Estimates, from a fitted model

Columns: ML-estimated in-plane lattice constant [Å]; ML-estimated formation enthalpy [eV per atom]; ML-estimated Debye temperature θ_D [K]; ML-estimated total thermal conductivity [W/(m K)]
Al2Zn8Se (P4/mmm), 6.56 -0.17 300 28.8
hexagonal Al1 In1 Te3 (P6<sub>1</sub>), 9.41 -0.55 180 0.76
tetragonal Ba1 Co1 Ni1 O5 Y1 (P4/mmm), 3.954 -2.43 380 3.07
tetragonal Bi2 O3 Sb2 Ti2 (I4/mmm), 3.912 -1.46 210 6.3
cubic Ni<sub>0.04</sub>Sb<sub>3</sub>Ir<sub>0.96</sub> (Im-3), 9.49 -0.42 260 11.4
hexagonal Fe<sub>0.25</sub>Re<sub>0.75</sub> (P6<sub>3</sub>/mmc), 3.752 -0.01 380 25.2
tetragonal YbAl<sub>6.95</sub>Cu<sub>5.05</sub> (I4/mmm), 8.23 -0.30 420 39.7
tetragonal La1 N1 O4 (I4<sub>1</sub>/a), 5.648 -1.84 350 3.27
hexagonal Ti<sub>5.061</sub>Ge<sub>2.477</sub>Al<sub>0.425</sub>Cu<sub>0.037</sub> (P6<sub>3</sub>/mcm), 7.85 -0.66 450 6.5
cubic Bi1 Mg1 Te1 (F-43m), 5.562 -0.55 160 1.48
tetragonal V<sub>0.83</sub>Ti<sub>0.17</sub>O<sub>2</sub> (P4<sub>2</sub>/mnm), 4.840 -2.63 650 2.91
hexagonal SrAl<sub>0.84</sub>Ga<sub>0.16</sub>Ge (P-6m2), 4.404 -0.55 270 11.4
tetragonal Ca<sub>0.8</sub>La<sub>0.2</sub>Fe<sub>0.702</sub>Pt<sub>0.298</sub>P<sub>2</sub> (I4/mmm), 7.01 -0.95 380 1.90
hexagonal Cl1 O12 Sb3 Sr5 (P6<sub>3</sub>/m), 10.18 -2.58 360 1.69
cubic La<sub>0.2</sub>Y<sub>0.8</sub>H<sub>3</sub> (Fm-3m), 6.52 -0.62 490 4.02
tetragonal Ir<sub>0.97</sub>Cu<sub>0.03</sub>O<sub>2</sub> (P4<sub>2</sub>/mnm), 4.535 -0.83 430 81